Surrogate-model predictions

## cubic silicon carbide (SiC) (No. 216), iron–vacancy pair moving on the silicon sublattice, 3C, neutral charge state
ML-predicted r²SCAN results
migration barrier: 5.15 eV

## indium(III) phosphide (InP), nitrogen-iron pair (N_{P}–Fe_{i})
ML-HSE06 results
binding energy of the complex ((N_{P}-Fe_{i})^+2 from N_{P}^0 + Fe_{i}^+2, energy cost of separating the pair): 0.25 eV

## monoclinic HfO2 (P21/c), Be on Hf's site next to interstitial Cu
ML-HSE06 results
binding energy of the complex (neutral defects, energy cost of separating the pair): 7.19 eV

## A-lanthana, carbon-carbon pair (C_{La}–C_{La})
surrogate HSE06 results
binding energy of the complex (Fermi energy at the conduction band edge, energy cost of separating the pair): -1.85 eV

## corundum (aluminum oxide), carbon-chlorine pair (C_{Al}–Cl_{i})
estimated HSE06 results
binding energy of the complex ((C_{Al}-Cl_{i})^+1 from C_{Al}^+1 + Cl_{i}^0, energy cost of separating the pair): 2.07 eV

## alpha-quartz SiO2 (P3221), Na on Si's site next to Sn on Si's site
ML-HSE06 results
binding energy of the complex ((Na_{Si}-Sn_{Si})^-1 from Na_{Si}^-1 + Sn_{Si}^0, energy cost of separating the pair): 1.01 eV

## beta-gallium(III) oxide, molybdenum-vacancy pair (Mo_{Ga}–V_{O})
ML-estimated HSE06 results
binding energy of the complex ((Mo_{Ga}-V_{O})^+1 from Mo_{Ga}^+1 + V_{O}^0, energy cost of separating the pair): 0.3 eV

## GaN (P63mc), Ag migration by the interstitial mechanism, wurtzite, charge +2
ML-predicted r²SCAN results
migration barrier: 0.81 eV

## rutile germania, titanium-zinc pair (Ti_{Ge}–Zn_{Ge})
ML-predicted HSE06 results
binding energy of the complex ((Ti_{Ge}-Zn_{Ge})^-1 from Ti_{Ge}^0 + Zn_{Ge}^-1, energy cost of separating the pair): 0.26 eV

## MgO (Fm-3m), Cu on Mg's site next to Ga on Mg's site
ML-HSE06 results
binding energy of the complex ((Cu_{Mg}-Ga_{Mg})^0 from Cu_{Mg}^-1 + Ga_{Mg}^+1, energy cost of separating the pair): 0.57 eV

## aluminum arsenide (AlAs), silicon-tantalum pair (Si_{As}–Ta_{Al})
ML-HSE06 results
remark: shallow levels aren't counted
(0/+1) thermodynamic transition level above the valence band edge: 1.39 eV

## wurtzite AlN (P63mc), Ag on Al's site next to interstitial N
ML-HSE06 results
binding energy of the complex ((Ag_{Al}-N_{i})^-3 from Ag_{Al}^-2 + N_{i}^-1, energy cost of separating the pair): -0.87 eV